Task: estimate the ML-r2SCAN result for InGaAs₂(001) covered by YCu₂.
Answer: interfacial energy -1.0 J/m^2

Q: What does ML-r2SCAN give for GaN(0001) covered by ScGa?
A: The interfacial energy is -0.2 J/m^2.

Task: estimate the ML-r2SCAN result for Si(100) covered by YRh₂, with Se segregation.
Answer: interfacial energy -0.6 J/m^2

Task: estimate the ML-r2SCAN result for VIr on InAlAs2(110).
Answer: interfacial energy 1.1 J/m^2

Task: estimate the ML-r2SCAN result for Cd₂SeTe(001) covered by Be.
Answer: interfacial energy 1.5 J/m^2

Q: What does ML-r2SCAN give for Si(110) covered by Hf₅Si₃, with C segregation?
A: The interfacial energy is 0.9 J/m^2.

Q: What does ML-r2SCAN give for TiIr3 on AlGaAs2(110)?
A: The interfacial energy is 0.8 J/m^2.

Q: What does ML-r2SCAN give for β-Ga₂O₃(100) covered by Y₃Si₅?
A: The interfacial energy is -3.4 J/m^2.

Task: estimate the ML-r2SCAN result for CdS(101̄0) covered by Yb₃Ge₅.
Answer: interfacial energy -0.7 J/m^2

Q: What does ML-r2SCAN give for BeTe(001) covered by CoSi₂?
A: The interfacial energy is 1.6 J/m^2.

Task: estimate the ML-r2SCAN result for HfSi on InP(001).
Answer: interfacial energy 0.6 J/m^2

Task: estimate the ML-r2SCAN result for F-terminated diamond(110) covered by CrB.
Answer: interfacial energy -1.7 J/m^2